Estimates, from a fitted model

# ML-estimated volume modulus [GPa]; ML-estimated thermal conductivity [W m⁻¹ K⁻¹]; ML-estimated volume per atom [Å³]; ML-estimated highest optical phonon frequency [cm-1]; ML-estimated T_m [K]
OBr3 [C2/m] 9.3 1.1 27.5 657 284
PBi 43.8 7.7 25.9 276 775
ZrS₁.₉Se₀.₁O₆ 31.4 3.0 15.62 1215 965
HoFe₂F₉ 45.5 2.7 14.24 654 1069
K₃Sb₀.₆V₀.₄O₄ 44.5 1.2 17.21 750 1179
BeAl2S4 94 5.1 16.74 562 1445
MnGeTe 40.3 5.4 23.2 243 1008
LiTeF5 20.2 0.9 14.16 618 584
Cd(LiF2)2 59 2.4 11.49 513 1024
Er₀.₉₅Nd₀.₀₅V₂Ga₄ 111 15 16.37 305 1542
Sr3MgZn2Se6 47.8 0.8 25.7 285 1412
cesium zinc trifluoride 43.3 2.0 17.15 415 991
Nd₂MnInO₆ 164 2.8 12.65 629 2025
YTeF 52 3.5 23.8 329 1732
Ca6Mg11Br34 [P-1] 20.6 1.4 29.0 299 923
Si₄Zn₅ 79 7.8 17.25 361 826
YZnIn 68 21 22.6 193 1407
Mo0.89Co0.11 265 23 15.09 286 2190
TiRu₀.₂₅Fe₀.₇₅H₁.₉₄ 160 12 8.03 1201 1389
Ag₃ScF₆ 58 0.9 14.43 528 886
CsEuFe4Sb4 39.4 1.7 24.5 271 1314
CrFeCoSb [Im3̄m, no. 229] 162 5.8 13.62 268 1400
CeAgSe2 59 1.0 25.0 169 1582
YCo2O4 175 5.8 11.10 675 2041